Estimated by a model fitted to DFT

Calculations on P21212 Pd7Se4(010) on P21/c HfO2(10-1) with ML-estimated r²SCAN+rVV10 (remark: this method failed a lab check: work of separation) yield a work of separation W_sep of 1.18 J/m2.
Calculations on Na2Se(110) [Fm-3m]/AlP(110) [F-43m] with ML-estimated r²SCAN+rVV10 yield a work of separation W_sep of 0.68 J/m2.
Calculations on LaPd3(100) [Pm-3m]/BiInO3(110) [Pna2_1] with ML-estimated r²SCAN+rVV10 (remark: this method failed a lab check: work of separation) yield a work of separation W_sep of 1.59 J/m2.
With ML-estimated r²SCAN+rVV10, we obtain for MoC(10-10) [P-6m2]/SnO2(110) [P4_2/mnm] (remark: this method failed a lab check: work of separation) a work of separation W_sep of 1.59 J/m2.
With ML-estimated r²SCAN+rVV10, we obtain for Ti2InN(0001) [P6_3/mmc]/Hf5Si3(0001) [P6_3/mcm] a work of separation W_sep of 4.55 J/m2.
With ML-estimated r²SCAN+rVV10, we obtain for HfB2(11-20) [P6/mmm]/Ag2ZnSnS4(001) [I-42m] (remark: this method failed a lab check: work of separation) a work of separation W_sep of 1.8 J/m2.
Calculations on a Pd(001)/Ti-ended Mn5Si3-type Ti5Si3(0001) stack with ML-estimated r²SCAN+rVV10 (remark: this method has passed no lab check, and failed one on pairs that react) yield a work of separation W_sep of 4.89 J/m2.
With ML-estimated r²SCAN+rVV10, we obtain for Y2BiO2(101) [I4/mmm]/Pd3S(001) [Cmcm] a work of separation W_sep of 1.85 J/m2.
With ML-estimated r²SCAN+rVV10, we obtain for Ni(111) on C(110) (diamond structure) (remark: this method failed its lab check) a work of separation W_sep of 4.65 J/m2.
Calculations on Zr3Si(100) [P4_2/n]/Ba2NF(10-14) [R-3m] with ML-estimated r²SCAN+rVV10 (remark: this method failed a lab check: work of separation) yield a work of separation W_sep of 1.86 J/m2.
Calculations on Cmcm AgCuS(010) on P21/c As2S3(010) with ML-estimated r²SCAN+rVV10 yield a work of separation W_sep of 0.26 J/m2.
With ML-estimated r²SCAN+rVV10, we obtain for Al(100) [Fm-3m]/CuAlTe2(001) [I-42d] (remark: this method failed a lab check: work of separation) a work of separation W_sep of 0.87 J/m2.
With ML-estimated r²SCAN+rVV10, we obtain for a Cu(111)/sinoite-type Si2N2O(110) stack (remark: this method failed its lab check) a work of separation W_sep of 1.67 J/m2.
Calculations on TaN(10-10) [P-6m2]/TaGe2(0001) [P6_222] with ML-estimated r²SCAN+rVV10 yield a work of separation W_sep of 1.89 J/m2.
With ML-estimated r²SCAN+rVV10, we obtain for Y5Si3(0001) [P6_3/mcm]/RbSmSe2(0001) [R-3m] (remark: this method failed a lab check: work of separation) a work of separation W_sep of 0.9 J/m2.
With ML-estimated r²SCAN+rVV10, we obtain for Y2Ge2O7(001) [P4_32_12]/BaBr2(100) [Pnma] a work of separation W_sep of 0.72 J/m2.
Calculations on Immm CsO(010) on P-6m2 GaSe(0001) with ML-estimated r²SCAN+rVV10 yield a work of separation W_sep of 0.32 J/m2.
With ML-estimated r²SCAN+rVV10, we obtain for MoB(001) [I4_1/amd]/YH2(111) [Fm-3m] a work of separation W_sep of 2.82 J/m2.
Calculations on Pm-3n Nb3Pt(110) on Fd-3m YNi2(110) with ML-estimated r²SCAN+rVV10 yield a work of separation W_sep of 4.69 J/m2.
With ML-estimated r²SCAN+rVV10, we obtain for P-62m TaN(10-10) on I4/mmm NbGa3(101) a work of separation W_sep of 3.4 J/m2.
With ML-estimated r²SCAN+rVV10, we obtain for a Co(0001)/rock salt-type HfC(001) stack (remark: this method has passed no lab check, and failed one on pairs that react) a work of separation W_sep of 3.06 J/m2.
Calculations on a Re(0001)/rock salt-type ZrN(001) stack with ML-estimated r²SCAN+rVV10 (remark: this method has passed no lab check, and failed one on pairs that react) yield a work of separation W_sep of 3.12 J/m2.
With ML-estimated r²SCAN+rVV10, we obtain for YZn(100) [Pm-3m]/CuInTe2(103) [I-42d] (remark: this method failed a lab check: work of separation) a work of separation W_sep of 2.32 J/m2.
Calculations on Co2B(110) [I4/mcm]/NbSi2(0001) [P6_222] with ML-estimated r²SCAN+rVV10 yield a work of separation W_sep of 4.69 J/m2.
Calculations on Ni3Si(111) [Pm-3m]/Ti2AlC(0001) [P6_3/mmc] with ML-estimated r²SCAN+rVV10 yield a work of separation W_sep of 5.04 J/m2.
With ML-estimated r²SCAN+rVV10, we obtain for a La(001)/C-ended tungsten carbide-type WC(0001) stack (remark: this method has passed no lab check, and failed one on pairs that react) a work of separation W_sep of 5.26 J/m2.
With ML-estimated r²SCAN+rVV10, we obtain for P63/mmc Mo2GaC(10-10) on Fd-3m ZrW2(110) a work of separation W_sep of 3.93 J/m2.
Calculations on Ba4Sb2O(001) [I4/mmm]/ZnTe(100) [F-43m] with ML-estimated r²SCAN+rVV10 yield a work of separation W_sep of 0.82 J/m2.
With ML-estimated r²SCAN+rVV10, we obtain for P63/mmc VP(10-10) on F-43m InAs(110) (remark: this method failed a lab check: work of separation) a work of separation W_sep of 1.27 J/m2.
With ML-estimated r²SCAN+rVV10, we obtain for Pm-3m LaPb3(100) on Fm-3m Ir2P(100) a work of separation W_sep of 3.16 J/m2.
Calculations on Pmmn Cu3Al(001) on P4bm Ba2TiSi2O8(100) with ML-estimated r²SCAN+rVV10 (remark: this method failed a lab check: work of separation) yield a work of separation W_sep of 1.05 J/m2.
Calculations on I4/mmm NbPd3(112) on P-3m1 TiTe2(0001) with ML-estimated r²SCAN+rVV10 yield a work of separation W_sep of 1.56 J/m2.